Zr₆AgBi₂ (space group #189), neutral V_Zr, Zr-rich | ML-DFT-r2SCAN | ΔEf: 1.97 eV